formula	symmetry	system	method	remark	result
orthorhombic Sc$_{4}$GeO$_{8}$	Pnma, orthorhombic	scandium vacancy	ML-r2SCAN with HSE06 band edges	further charges may be stable	donor level (+1/0) above E$_{v}$ 1.01 eV
LiYF$_{4}$(101) (scheelite type) covered by Sb(0001)	-	-	ML-r2SCAN+rVV10 with HSE06 band edges	-	electron barrier height 4.47 eV
amorphous (Nb$_{2}$O$_{5}$)$_{0.587}$(TiO$_{2}$)$_{0.413}$	-	-	ML-r2SCAN+rVV10	a learned potential made the glass	energy of formation from the elements -2.95 eV/atom
SrBi2B4O10	P-1	(01-1) surface, from the bulk band edges	ML-hybrid DFT (HSE06)	-	ionization energy 6.83 eV
LiZrIrSn	F-43m	(331) surface, from the bulk band edges	ML-hybrid DFT (HSE06)	-	ionization energy 3.87 eV
ZnTe/Mg$_{0.25}$Zn$_{0.75}$Te heterostructure on Zn$_{0.125}$Cd$_{0.875}$Se(001)	-	-	ML-HSE06 with spin–orbit coupling	this method failed a lab check	conduction-band edge of Zn$_{0.75}$Mg$_{0.25}$Te above that of ZnTe 0.00 eV
amorphous Si0.7Pt0.3O2 on GaN	-	-	ML-r2SCAN with hybrid band edges	a learned potential made the glass; this method failed a lab check	conduction-band edge of Si$_{0.7}$Pt$_{0.3}$O$_{2}$ above that of GaN 2.36 eV
orthorhombic SnCoO$_{3}$(011) slab	Pnma, orthorhombic	-	ML-r2SCAN+rVV10	-	ionization energy 5.43 eV
Ag2Ga2Te3Se	C2	Er on Te's site	ML-DD-RSH-CAM	further charges may be stable; 4f levels left out	acceptor level (0/-1) above E$_{v}$ 0.87 eV
cubic Pr$_{3}$Ag$_{3}$Sb$_{4}$	I$\bar{4}$3d, cubic	-	ML-r2SCAN+rVV10	-	bulk elastic modulus 74 GPa
cubic VLaNi$_{4}$	F$\bar{4}$3m, cubic	-	ML-DFT (r2SCAN)	-	bulk elastic modulus 142 GPa
In$_{0.375}$Ga$_{0.625}$As$_{0.875}$Sb$_{0.125}$/InP heterostructure on InP(001)	-	-	ML-HSE06 with spin–orbit coupling	this method failed a lab check	valence-band edge of In$_{0.375}$Ga$_{0.625}$As$_{0.875}$Sb$_{0.125}$ above that of InP 0.60 eV
triclinic CuBe$_{8}$Al$_{7}$Si$_{8}$N$_{24}$	P1, triclinic	-	ML-DFT (r2SCAN)	-	predicted band gap 0.54 eV
interface between NbRh$_{3}$ and diamond(111)	-	-	ML-r2SCAN with HSE06 band edges	this method failed a lab check	electron barrier height 4.24 eV
amorphous Bi$_{14}$Se$_{86}$	-	-	ML-r2SCAN+rVV10	a learned potential made the glass	modulus of elasticity 14.5 GPa
Sc12Ta6Ag2H4N15	P-3m1	-	ML-r2SCAN+rVV10	-	bulk elastic modulus 203 GPa